These calculated values have been blurred a little, so none is exact

zinc-blende SiGe (F-43m), Sb on Si's site next to interstitial O, an ordered alloy
functional: approximate HSE06
pair binding energy (positive if bound) for Sb_{Si} (q = +1) + O_{i} (q = 0) ⇌ (Sb_{Si}-O_{i}) (q = +1): -0.24 eV

α-quartz SiO2 (P3221), Hf on Si's site next to P on Si's site
functional: approximate HSE06
pair binding energy (positive if bound) for neutral defects: 0.33 eV